# Output of a DFT surrogate for real and hypothetical materials (not simulated directly)

With ML-r2SCAN, we obtain for a-SiO2/(Be,Pr)O_x/a-HfO2 (Be:Pr = 75:25 in the interlayer) (remark: a learned potential made the glass; this method failed a lab check; the HfO2 is largely crystalline) a threshold shift of -0.15 V.
Calculations on a (1-20) slab of triclinic Ag6AsS3SbSe3 (space group P1, triclinic) with an ML model of the study of adsorption in HSE06 (starting from r²SCAN's structures) yield an adsorption energy of H by HSE06 of 0.1 eV.
Calculations on La2ScN3O3F12 (space group P-1) with ML-HSE06 yield a predicted band gap of 4.8 eV.
Calculations on amorphous 44.9La2O3–55.1ZrO2 (mol%) with ML-r²SCAN+rVV10 (remark: a learned potential made the glass) yield a Young's modulus of 96 GPa.